Machine-learning estimates, not calculations

crystal, method, remark, result
fcc Rh(100)/orthorhombic CoB(001) interface, ML-r2SCAN+rVV10, -, work of separation per unit area 5.24 J/m^2
P-3m1 SrMg2As2(10-11) on Fm-3m SrS(100), ML-r2SCAN+rVV10, -, work of separation per unit area 0.88 J/m^2
orthorhombic YGe3(021)/fcc Co(100) interface, ML-r2SCAN+rVV10, -, work of separation per unit area 3.15 J/m^2
trigonal TiTe2(0001)/monoclinic Y2Si2O7(110) interface, ML-r2SCAN+rVV10, this method failed a lab check: work of separation, work of separation per unit area 0.37 J/m^2
R-3m Sb(0001) on P-3m1 AgScSe2(10-10), ML-r2SCAN+rVV10, this method failed a lab check: work of separation, work of separation per unit area 0.42 J/m^2
cubic HfC(100)/tetragonal CaMoO4(101) interface, ML-r2SCAN+rVV10, this method failed a lab check: work of separation, work of separation per unit area 0.91 J/m^2
tetragonal Sn(101)/tetragonal Pr2O2Te(101) interface, ML-r2SCAN+rVV10, this method failed a lab check: work of separation, work of separation per unit area 0.72 J/m^2
Fm-3m ZrB12(111) on P63/mmc MgMoN2(0001), ML-r2SCAN+rVV10, this method failed a lab check: work of separation, work of separation per unit area 2.83 J/m^2
bcc Li(111)/monoclinic YTaO4(001) interface, ML-r2SCAN+rVV10, this method failed a lab check: work of separation, work of separation per unit area 1.21 J/m^2
monoclinic Ba2Bi2O5(100)/tetragonal Zr3GeO8(101) interface, ML-r2SCAN+rVV10, -, work of separation per unit area 1.25 J/m^2
pyrite-type PdSb2(111)/hexagonal Dy(0001) interface, ML-r2SCAN+rVV10, -, work of separation per unit area 2.99 J/m^2
Ga2O3(0001) (corundum type) covered by Ag(001), ML-r2SCAN+rVV10, this method failed a lab check: a work of adhesion's change between two substrates, interface separation energy 1.06 J/m^2
NaCl-type HoS(100)/rhombohedral RbTbSe2(10-14) interface, ML-r2SCAN+rVV10, this method failed a lab check: work of separation, work of separation per unit area 0.66 J/m^2
cubic BaSnO3(110)/hexagonal MoS2(0001) interface, ML-r2SCAN+rVV10, -, work of separation per unit area 0.4 J/m^2
hexagonal YGa2(10-11)/chalcopyrite CuBS2(103) interface, ML-r2SCAN+rVV10, this method failed a lab check: work of separation, work of separation per unit area 1.19 J/m^2
rhombohedral MoS2(0001)/rhombohedral KHoS2(0001) interface, ML-r2SCAN+rVV10, -, work of separation per unit area 0.24 J/m^2
Pmmn Ag3Sn(100) on Cmcm Pd3Te2(010), ML-r2SCAN+rVV10, -, work of separation per unit area 1.7 J/m^2
hexagonal Pd2Si(0001)/hexagonal Ti2GaC(0001) interface, ML-r2SCAN+rVV10, -, work of separation per unit area 4.28 J/m^2
orthorhombic BaAg2(011)/orthorhombic Mo2C(101) interface, ML-r2SCAN+rVV10, -, work of separation per unit area 1.96 J/m^2
CrB-type NiB(111)/Th3P4-type Th3Sb4(110) interface, ML-r2SCAN+rVV10, this method failed a lab check: work of separation, work of separation per unit area 1.88 J/m^2
Pm-3n Nb3Sn(111) on Pm-3m TiRu(111), ML-r2SCAN+rVV10, -, work of separation per unit area 5.36 J/m^2
tetragonal CaO2(001)/tetragonal CdZnTe2(001) [zincblende (100)] interface, ML-r2SCAN+rVV10, -, work of separation per unit area 0.38 J/m^2
tetragonal CuMnAs(001)/orthorhombic Hf3AlN(001) interface, ML-r2SCAN+rVV10, -, work of separation per unit area 3.39 J/m^2
Pm-3m Sc3InN(100) on C2/m MnPS3(001), ML-r2SCAN+rVV10, this method failed a lab check: work of separation, work of separation per unit area 2.17 J/m^2